Surrogate-model predictions for real and hypothetical materials (not first-principles results):

crystal	space group	theory	permittivity at 633 nm (ε2)
Ag₆Mn₉Mo₂ScZr₂	R3m, No. 160	ML-r2SCAN	23
TiNi4Pt3	I4/mmm	ML-r2SCAN	34
Si4SbIrSe4	P4/mmm	ML-r2SCAN	9
V₁₅Zn	C2/c, No. 15	ML-r2SCAN	23
Sr2Mg3NiGe4	P-62m	ML-r2SCAN	11
Au₄Cu₃GaLa₂	R-3m, No. 166	ML-r2SCAN	13
Ag₆InTi	P4/mmm, No. 123	ML-r2SCAN	20
AuCd₃CuGaY₃	P2₁/m, No. 11	ML-r2SCAN	20
Sc2Si5	Pmmn	ML-r2SCAN	23
Ca8GeBi2	C2/m	ML-r2SCAN	11
AuInZr₆	Pm-3, No. 200	ML-r2SCAN	24
Sn₃Te₄	C2/m, No. 12	ML-r2SCAN	19
Ba4Mg8Ni3Rh12	P3	ML-r2SCAN	18
HoOs2Si	R-3m	ML-r2SCAN	20
CDyMn₂Si	Cmcm, No. 63	ML-r2SCAN	19
FeCuSi2	Cmme	ML-r2SCAN	19
Ag₂BaSb₂	P2₁/m, No. 11	ML-r2SCAN	10
ScHf2Zn2	Cmcm	ML-r2SCAN	24
Ca₄RaZn₂	Cmmm, No. 65	ML-r2SCAN	7
Ba₃Pd₃SnZn₂	Amm2, No. 38	ML-r2SCAN	13
Ba₂CaMn₃Sn₄	P-4m2, No. 115	ML-r2SCAN	17
Ba3LaSn18Os10	P4/mmm	ML-r2SCAN	15
Ag₅Zn₃	Cmmm, No. 65	ML-r2SCAN	5
Ge₂LaSi	Amm2, No. 38	ML-r2SCAN	20
B₅Nb₆Ru	Cmmm, No. 65	ML-r2SCAN	25
ordered NaSn₀.₄Ge₀.₆Pd₆	Ima2, No. 46	ML-r2SCAN	20
Ca₄Mo₃Y₂Zn₁₀	Cmcm, No. 63	ML-r2SCAN	20
Sc₂WZn₃	P6₃/mmc, No. 194	ML-r2SCAN	20
ScAlSi3	I4mm	ML-r2SCAN	32
GaMn₃Ni₄	Fmmm, No. 69	ML-r2SCAN	20
Cd4Co2SnPtRh2	R3m	ML-r2SCAN	19
BCV₂	Cmcm, No. 63	ML-r2SCAN	23